Co4Si3 (R-3m, no. 166), (11-26) facet
functional: ML-r²SCAN+rVV10
workfunction: 4.83 eV

CaO2Pb (R-3m, no. 166)
functional: ML-r²SCAN+U
predicted band gap E_g: 2.06 eV

Sc6B (Pmma)
functional: ML-r²SCAN
ΔE_f: -0.12 eV per atom

BaGe/Si (111) interface
functional: ML-r²SCAN with HSE06 band edges
remark: this method failed a lab check
n-type barrier height: 0.61 eV

monolayer PdS2 contacted by Os (10-10)
functional: ML-r²SCAN+rVV10 with HSE06 band edges
remark: this method failed a lab check
n-type barrier height: 1.02 eV

Be4S5Zn (P2_1, no. 4), temp. 300 K
functional: ML-r²SCAN
isotopically pure lattice thermal conductivity: 26.0 W m⁻¹ K⁻¹

NiAl (110)/CaCO3 (10−14) stack
functional: ML-r²SCAN+rVV10 with HSE06 band edges
n-type barrier height: 3.44 eV

CoZn2Si (F-43m), (110) surface
functional: ML-RPBE
RPBE ΔE_ads(*H): -0.12 eV

Ba5Ca3Fe2Mn6O24 (Pm, no. 6)
functional: ML-HSE06
predicted band gap E_g: 0.00 eV

BiScO3/SrZr0.25Sn0.75O3 heterostructure, strained to KTaO3 (001)
functional: an ML model of a dielectric-dependent hybrid with spin–orbit coupling
remark: this method failed a lab check
conduction-band edge of SrZr0.25Sn0.75O3 above that of BiScO3: 0.60 eV

monolayer α-In2Se3 (octahedral In down) contacted by Cd (10-10)
functional: ML-r²SCAN+rVV10 with HSE06 band edges
remark: this method failed a lab check
n-type barrier height: -0.53 eV

Si22.7Zr10.7O66.7 glass
functional: ML-r²SCAN+rVV10
remark: a learned potential made the glass
E: 72 GPa

B2MnMo2 (Pnnm, no. 58), (221) facet
functional: ML-BEEF-vdW, on RPBE's structures
ΔE_CO* (BEEF-vdW): -1.73 eV

Mg7Mn5O16V4 (P4mm, no. 99)
functional: ML-r²SCAN+U and HSE06
static relative permittivity: 12.5

ScPd2Ga on GaAs(001)
functional: ML-r²SCAN
interfacial energy σ: 0.58 J/m²

AlInSb2 (P-4m2, no. 115), Mg dopant on an In site (MgIn), in the growth limit that most favours this defect
functional: ML-r²SCAN+rVV10 with HSE06 band edges
remark: further charges may be stable
defect formation energy with E_F halfway between the VBM and CBM: 0.11 eV